According to ML-r2SCAN+rVV10 with HSE06 band edges, Ba-site La in tetragonal BaGaAlTe<sub>4</sub> (barium gallium aluminum telluride) (P4/nbm) (remark: further charges may be stable) has a transition level above valence band (+1/0) of 1.66 eV. According to ML-r2SCAN with HSE06 band edges, interstitial O in FeTaO4 (P2/c) (remark: further charges may be stable) has a transition level above valence band (+1/0) of 1.11 eV. According to ML-HSE06, Gd on the Rb site in monoclinic Cd<sub>3</sub>ZnGd<sub>4</sub>Rb<sub>4</sub>Te<sub>9</sub>Se<sub>3</sub> (P2<sub>1</sub>) (remark: further charges may be stable) has a transition level above valence band (+1/0) of 1.79 eV. At the ML-r2SCAN level, La-site Mg in trigonal lanthanum sesquioxide (La<sub>2</sub>O<sub>3</sub>) (P-3m1) (remark: further charges may be stable) shows a transition level above valence band (+1/0) of 0.78 eV. According to ML-HSE06, Li at an interstitial site in hexagonal yttrium(III) fluoride (YF<sub>3</sub>) (P6<sub>3</sub>/m) (remark: further charges may be stable) has a transition level above valence band (+1/0) of 8.66 eV. At the ML-r2SCAN with HSE06 band edges level, S-site Cl in orthorhombic iridium disulphide (IrS<sub>2</sub>) (Pnma) (remark: further charges may be stable) shows a transition level above valence band (+1/0) of 1.01 eV. According to ML-HSE06, Sr-site Sc in tetragonal SrAu<sub>2</sub>O<sub>4</sub> (strontium gold oxide) (I4<sub>1</sub>/a) (remark: further charges may be stable) has a transition level above valence band (+1/0) of 2.56 eV. At the ML-DD-RSH-CAM level, Zn on Sr's site in Sr4CaZnTe2O12 (P-1) (remark: further charges may be stable) shows a transition level above valence band (+1/0) of 1.72 eV. According to ML-DD-RSH-CAM, Ni-site Y in monoclinic Ni<sub>5</sub>SrO<sub>6</sub> (nickel strontium oxide) (C2/m) (remark: further charges may be stable) has a transition level above valence band (+1/0) of 4.27 eV. At the ML-DD-RSH-CAM level, a F vacancy defect in triclinic SrSb<sub>2</sub>F<sub>12</sub> (P-1) (remark: further charges may be stable) shows a transition level above valence band (+1/0) of 8.20 eV. According to ML-r2SCAN with HSE06 band edges, Hf-site Ta in monoclinic Ca<sub>3</sub>HfZr<sub>2</sub>N<sub>6</sub> (calcium hafnium zirconium nitride) (C2/m) (remark: further charges may be stable) has a transition level above valence band (+1/0) of 1.40 eV. According to ML-DD-RSH-CAM, interstitial Cd in trigonal CuCd<sub>7</sub>O<sub>8</sub> (copper cadmium oxide) (P3m1) (remark: further charges may be stable) has a transition level above valence band (+1/0) of 1.63 eV. According to ML-r2SCAN with HSE06 band edges, La on Ca's site in CaZr(PO4)2 (P-1) (remark: further charges may be stable) has a transition level above valence band (+1/0) of 4.91 eV. According to ML-r2SCAN with HSE06 band edges, B vacancy in LiSiBO4 (I-4) (remark: further charges may be stable) has a transition level above valence band (+1/0) of 2.17 eV. According to ML-r2SCAN+rVV10 with HSE06 band edges, substitutional O in orthorhombic elemental phosphorus (P) (Cmce) (remark: further charges may be stable) has a transition level above valence band (+1/0) of 0.01 eV. According to ML-r2SCAN with HSE06 band edges, interstitial O in Zn2Mn3O8 (C2/m) (remark: further charges may be stable) has a transition level above valence band (+1/0) of 1.25 eV. According to ML-r2SCAN with HSE06 band edges, interstitial H in Mg3V2O8 (R-3m) (remark: further charges may be stable) has a transition level above valence band (+1/0) of 3.11 eV. At the ML-r2SCAN with HSE06 band edges level, O-site Cl in triclinic Sn<sub>2</sub>Ti<sub>4</sub>Mg<sub>2</sub>CaO<sub>15</sub> (P-1) (remark: further charges may be stable) shows a transition level above valence band (+1/0) of 3.84 eV. At the ML-r2SCAN with HSE06 band edges level, interstitial O in Cs2Ca2HfTa2O10 (P21/c) (remark: further charges may be stable) shows a transition level above valence band (+1/0) of 1.03 eV. At the ML-r2SCAN with HSE06 band edges level, Cu on Be's site in LiBeN (P21/c) (remark: further charges may be stable) shows a transition level above valence band (+1/0) of 0.71 eV. According to ML-r2SCAN with HSE06 band edges, S-site Cl in cubic BiRhS (bismuth rhodium sulfide) (P2<sub>1</sub>3) (remark: further charges may be stable) has a transition level above valence band (+1/0) of 0.90 eV. According to ML-r2SCAN with HSE06 band edges, O-site Se in PbFCl-type neodymium oxide chloride (remark: further charges may be stable; 4f levels left out) has a transition level above valence band (+1/0) of 1.43 eV. According to ML-r2SCAN with HSE06 band edges, Gd on Ag's site in AgAl3Sb2Se2 (P-4m2) (remark: further charges may be stable; 4f levels left out) has a transition level above valence band (+1/0) of 1.32 eV. At the ML-r2SCAN with HSE06 band edges level, Ti-site Cr in tetragonal titanium(IV) oxide (TiO<sub>2</sub>) (P4<sub>2</sub>/mnm) (remark: further charges may be stable) shows a transition level above valence band (+1/0) of 1.15 eV. According to ML-r2SCAN+rVV10 with HSE06 band edges, As on Al's site in Al4Sb3As (P-43m) (remark: further charges may be stable) has a transition level above valence band (+1/0) of 0.66 eV. At the ML-HSE06 level, vanadium on the Gd site in orthorhombic gadolinium orthovanadate (GdVO<sub>4</sub>) (Cmcm) (remark: further charges may be stable) shows a transition level above valence band (+1/0) of 2.45 eV. At the ML-HSE06 level, Si on Al's site in Al2Se3 (Pnma) (remark: further charges may be stable) shows a transition level above valence band (+1/0) of 1.93 eV. At the ML-r2SCAN with HSE06 band edges level, Mg-site In in tetragonal dibarium magnesium disilicate (remark: further charges may be stable) shows a transition level above valence band (+1/0) of 4.87 eV. According to ML-PBE0, Si-site Te in trigonal silicon(IV) oxide (SiO<sub>2</sub>) (P3<sub>2</sub>21) (remark: further charges may be stable) has a transition level above valence band (+1/0) of 3.24 eV. According to ML-r2SCAN with HSE06 band edges, S-site F in monoclinic Cu<sub>2</sub>HgIn<sub>2</sub>S<sub>5</sub> (copper mercury indium sulfide) (Cm) (remark: further charges may be stable) has a transition level above valence band (+1/0) of 0.71 eV. According to ML-r2SCAN+rVV10 with HSE06 band edges, Se on the Np site in monoclinic K<sub>2</sub>NpSnSe<sub>4</sub> (potassium neptunium tin selenide) (P2/m) (remark: further charges may be stable) has a transition level above valence band (+1/0) of 0.12 eV. According to ML-HSE06, Si on Ga's site in Sr2GaNbO6 (I4/m) (remark: further charges may be stable) has a transition level above valence band (+1/0) of 4.30 eV.